Estimates, from a fitted model

# ML-estimated atomic volume [Å³ per atom]; ML-estimated Debye temperature [K]
As6Ba2CuO12Pb = 16.63, 259
RbTcNClO4 = 19.28, 187
Ce2Fe5Ag9C4O15 = 13.33, 262
Pr3Au2I2 = 30.4, 153
Tl3Cu2S4 = 22.5, 164
V0.8Sb0.2Fe2Sn (Fm-3m, cubic) = 14.27, 348
Na3NbF6 = 13.32, 360
Er4InCo2Ge4 = 19.32, 294
Li6B4S9 = 18.45, 336
CoCa34O4 = 36.8, 246
Mn12Ce = 13.83, 384
Sr4Ag3Ge20 = 22.3, 245
Tc2P9Cu3 = 15.42, 507
C5H9Br4Hg2TiO2 = 15.62, 162
K6GeSeO8 (I41/amd, tetragonal) = 17.57, 311
Sm3NbTl6O10 = 18.16, 212